Values estimated by a neural network for known or invented materials (not simulated directly).

SnSc2O5 [Amm2] by ML-r2SCAN => static dielectric constant ε_0 12.4